Approximate values from a learned model for known or invented materials (not simulated directly)

Calculations on Cu(110)/1L-GeS with ML-r2SCAN+rVV10 yield an unrelaxed W<sub>sep</sub> of 1.72 J m⁻².
With ML-r2SCAN+rVV10 with HSE06 band edges, we obtain for P63/mmc MoTe2(0001) on Fm-3m MgSe(100) a VBO (MoTe<sub>2</sub> − MgSe) of 0.30 eV.
With an ML model of a dielectric-dependent hybrid with spin–orbit coupling, we obtain for the β-AlIn<sub>0.5</sub>Ga<sub>0.5</sub>O<sub>3</sub>/β-AlGaO<sub>3</sub> heterojunction, (−201) orientation, at the in-plane lattice constant of β-Al<sub>0.5</sub>Ga<sub>1.5</sub>O<sub>3</sub> (remark: this method failed a lab check) a CBO (β-AlGaO<sub>3</sub> − β-AlIn<sub>0.5</sub>Ga<sub>0.5</sub>O<sub>3</sub>) of 0.63 eV.
Calculations on a-Pb<sub>0.59</sub>Al<sub>0.24</sub>Zr<sub>0.17</sub>O<sub>1.29</sub> with ML-r²SCAN (remark: a learned potential made the glass) yield a dielectric constant κ (static) of 18.5.
With ML-r²SCAN, we obtain for Sr<sub>9</sub>Ca<sub>4</sub>Zn<sub>2</sub>Ir<sub>24</sub>O<sub>15</sub> (space group P1) a ΔH<sub>f</sub> of -1.37 eV/atom.
With ML-r2SCAN+rVV10, we obtain for a-Si<sub>0.94</sub>Sr<sub>0.06</sub>O<sub>1.94</sub> (remark: a learned potential made the glass) a formation energy E<sub>f</sub> of -3.00 eV/atom.
With ML-r2SCAN+rVV10, we obtain for AlB2-type ThNi<sub>2</sub>(10-11) on cubic MgS(100), lattice match 2 (remark: this method failed a lab check) an interfacial work of separation of 1.11 J m⁻².
With ML-r2SCAN+rVV10, we obtain for monoclinic Nb<sub>2</sub>Se(001) on hexagonal WC(10-11) (remark: this method failed a lab check) an interfacial work of separation of 2.48 J m⁻².